Machine-learning estimates, not calculations

## Im-3m Cs(110) on Fd-3m La2Zr2O7(110)
surrogate r²SCAN+rVV10 results
remark: this method failed a lab check: work of separation
interface separation energy: 0.34 J/m2

## Pm-3m Ni3Ge(110) on P-6m2 WC(11-20)
surrogate r²SCAN+rVV10 results
interface separation energy: 4.63 J/m2

## film of Mo₃Ga(111) on Mo₃Ge(111)
surrogate r²SCAN+rVV10 results
interface separation energy: 5.81 J/m2

## film of ScPd₃(110) on MoN(101̄0)
surrogate r²SCAN+rVV10 results
interface separation energy: 3.36 J/m2

## film of TaSb₂(001) on TiCoSb(110)
surrogate r²SCAN+rVV10 results
remark: this method failed a lab check: work of separation
interface separation energy: 2.75 J/m2

## film of Mo₃Te₄(011̄2) on LiZnN(100)
surrogate r²SCAN+rVV10 results
remark: this method failed a lab check: work of separation
interface separation energy: 0.66 J/m2

## La(111) on C-ended Ti3AlC(001) (antiperovskite structure)
surrogate r²SCAN+rVV10 results
remark: this method has passed no lab check, and failed one on pairs that react
work of interfacial separation per unit area: 2.3 J/m2

## film of VIr₃(100) on CaWO₄(101)
surrogate r²SCAN+rVV10 results
remark: this method failed a lab check: work of separation
interface separation energy: 1.13 J/m2

## film of Ta₃N₅(001) on KAgO(110)
surrogate r²SCAN+rVV10 results
interface separation energy: 1.55 J/m2

## film of HoRh(110) on monoclinic MoO₂(101̄)
surrogate r²SCAN+rVV10 results
interface separation energy: 2.85 J/m2

## film of Ti₅Si₃(101̄0) on InBi(102)
surrogate r²SCAN+rVV10 results
interface separation energy: 2.21 J/m2

## film of Sr₃SnO(100) on TiAlN₂(110) [rock salt (100)]
surrogate r²SCAN+rVV10 results
interface separation energy: 0.96 J/m2

## film of Ti₂C(111) on CsBr(110)
surrogate r²SCAN+rVV10 results
remark: this method failed a lab check: work of separation
interface separation energy: 0.71 J/m2

## film of Cd(0001) on Na₂S₅(110)
surrogate r²SCAN+rVV10 results
remark: this method failed a lab check: work of separation
interface separation energy: 0.37 J/m2

## film of ZrRh₃(100) on HfS₃(001)
surrogate r²SCAN+rVV10 results
remark: this method failed a lab check: work of separation
interface separation energy: 2.13 J/m2

## film of PdSi(101) on CaHBr(001)
surrogate r²SCAN+rVV10 results
remark: this method failed a lab check: work of separation
interface separation energy: 0.32 J/m2

## P-3m1 MgBe2N2(10-11) on I-42d ZnSnP2(100)
surrogate r²SCAN+rVV10 results
interface separation energy: 0.43 J/m2

## Pnma Sr3SiO(010) on I4/mmm Ca4As2O(001)
surrogate r²SCAN+rVV10 results
interface separation energy: 0.89 J/m2

## film of Ti₃Al(101̄0) on YZn(100)
surrogate r²SCAN+rVV10 results
interface separation energy: 3.17 J/m2

## C2/m Ga2O3(100) on Cmcm Sr3Sn2O7(100)
surrogate r²SCAN+rVV10 results
interface separation energy: 0.87 J/m2

## film of Tc(0001) on YAg(100)
surrogate r²SCAN+rVV10 results
interface separation energy: 3.56 J/m2

## film of Zr₅Te₄(100) on MnPt(110)
surrogate r²SCAN+rVV10 results
interface separation energy: 1.76 J/m2

## film of MoB(001) on HfC(100)
surrogate r²SCAN+rVV10 results
interface separation energy: 3.04 J/m2

## Pm-3m Ba3SnO(100) on Pm-3m K3OI(100)
surrogate r²SCAN+rVV10 results
remark: this method failed a lab check: work of separation
interface separation energy: 1.35 J/m2